Properties predicted by machine learning (not simulated directly)

We ran ML-r²SCAN and r²SCAN+rVV10 on ordered Al0.875In0.125AgTe1.5S0.5 (space group P21, No. 4) and found that its ion-clamped dielectric constant is 7.23. We ran ML-r²SCAN+rVV10 on GaSi3N5 (space group C2/m) and found that its bulk modulus B is 151 GPa. When Ga2CuNiO4 (space group Cm, No. 8) is calculated with ML-r²SCAN+U, the electron effective mass m* is 0.52 mₑ. When ZnSb2O6(100) (P42/mnm) with a Cr3Si(110) (Pm-3n) overlayer is calculated with ML-r²SCAN+rVV10 with HSE06 band edges (remark: this method failed a lab check), the n-type Schottky barrier is -0.51 eV. We ran ML-HSE06 + spin-orbit coupling on the In0.125Al0.8125Ga0.0625As/InAs0.9375Sb0.0625 heterojunction grown on GaAs0.5625Sb0.4375(001) (remark: this method failed a lab check) and found that its conduction band offset (InAs0.9375Sb0.0625 relative to In0.125Al0.8125Ga0.0625As) is -0.93 eV. When V(Zn) migration in SrMg2ZnSi (space group I4mm, No. 107) (path: the easiest) is calculated with ML-r²SCAN on a learned potential's paths, the migration energy is 1.18 eV. We ran ML-DD-RSH-CAM on a vacancy on the F sublattice (V(F)) in BaSr2BO4F (space group I4/mcm, No. 140) (remark: further charges may be stable) and found that its (0/+) defect level above the top of the valence band is 4.78 eV. We ran ML-r²SCAN+rVV10 on Os(0001)/monolayer BiOI and found that its ideal work of separation (unrelaxed) is 0.67 J m⁻². When MnScIr2 (space group I41/amd) is calculated with ML-HSE06, the formation energy from the elements is -0.79 eV per atom. When the Ge–In exchange defect in In2GeS (space group I-42d, No. 122) (charge: 0) is calculated with ML-r²SCAN+rVV10, the antisite pair formation energy (nearby sites) is 1.55 eV. We ran ML-r²SCAN+rVV10 with HSE06 band edges on a CaZnF4(101) (I41/a)/BN(0001) (P63/mmc) heterostructure and found that its valence band offset (CaZnF4 relative to BN) is -2.61 eV. We ran ML-r²SCAN on Li3ErCl6 (space group P1, No. 1) and found that its clamped-ion permittivity ε∞ computed with the r2SCAN functional is 2.89. We ran ML-r²SCAN on DyBi2O4Br (space group P4/mmm) and found that its static dielectric constant κ is 23.7. When Sr2AgZn2Al (space group Ibam, No. 72) is calculated with ML-r²SCAN, the formation energy from the elements is -0.23 eV per atom. When Hg on the Ba site (Hg(Ba)) in BaHgS2 (space group Pmc21, No. 26) is calculated with ML-r²SCAN+rVV10 with HSE06 band edges (remark: further charges may be stable), the (−/0) defect level above the top of the valence band is 1.79 eV. When melt-quenched amorphous La24.7Si16.5O36.5N22.4 is calculated with ML-r²SCAN with HSE06's shift (remark: a learned potential made the glass; this method failed a lab check), the estimated Tauc gap energy ET is 3.75 eV.